ZnxCd1−xSe (x = 0.3125)/CdTe heterojunction, (001) orientation, at the in-plane lattice constant of CdTe by ML-HSE06 + spin-orbit coupling (remark: this method failed a lab check) => electron barrier from the first layer into the second 0.63 eV
InxGa1−xAs (x = 0.125)/GaAs1−xSbx (x = 0.1875) heterojunction, (001) orientation, at the in-plane lattice constant of InP by ML-HSE06 + spin-orbit coupling (remark: this method failed a lab check) => electron barrier from the first layer into the second 0.11 eV
AlAs1−xSbx (x = 0.375)/AlxGa1−xAs (x = 0.3125) heterojunction, (001) orientation, at the in-plane lattice constant of InP by ML-HSE06 + spin-orbit coupling (remark: this method failed a lab check) => electron barrier from the first layer into the second -0.30 eV
GaAs0.375Sb0.625/AlAs0.6875P0.3125 on GaAs(001) by ML-HSE06 + spin-orbit coupling (remark: this method failed a lab check) => electron barrier from the first layer into the second -0.27 eV
GaSb/AlAs1−xSbx (x = 0.1875) heterojunction, (001) orientation, at the in-plane lattice constant of InP by ML-HSE06 + spin-orbit coupling (remark: this method failed a lab check) => electron barrier from the first layer into the second -0.26 eV
AlxGa1−xAs (x = 0.75)/Al0.5Ga0.5As0.75Sb0.25 heterojunction, (001) orientation, at the in-plane lattice constant of MgS by ML-HSE06 + spin-orbit coupling (remark: this method failed a lab check) => electron barrier from the first layer into the second 0.06 eV
AlAs/InxAl1−xP (x = 0.1875) heterojunction, (001) orientation, at the in-plane lattice constant of InP by ML-HSE06 + spin-orbit coupling (remark: this method failed a lab check) => electron barrier from the first layer into the second -0.21 eV
Al0.375Ga0.625Sb/InAs on GaSb(001) by ML-HSE06 + spin-orbit coupling (remark: this method failed a lab check) => electron barrier from the first layer into the second -1.23 eV
Hg0.6875Mg0.3125Se0.625Te0.375/In0.125Al0.375Ga0.5Sb on InAs(001) by ML-HSE06 + spin-orbit coupling (remark: this method failed a lab check) => electron barrier from the first layer into the second 1.18 eV
AlAs1−xSbx (x = 0.3125)/In0.0625Al0.5625Ga0.375As0.5Sb0.5 heterojunction, (001) orientation, at the in-plane lattice constant of InP by ML-HSE06 + spin-orbit coupling (remark: this method failed a lab check) => electron barrier from the first layer into the second 0.25 eV
InP/MgS on Ge(110) by ML-HSE06 + spin-orbit coupling (remark: this method failed a lab check) => electron barrier from the first layer into the second 0.77 eV
In0.625Ga0.375As0.25P0.75/ZnS0.625Se0.375 on Zn0.25Mg0.75S(001) by ML-HSE06 + spin-orbit coupling (remark: this method failed a lab check) => electron barrier from the first layer into the second 0.34 eV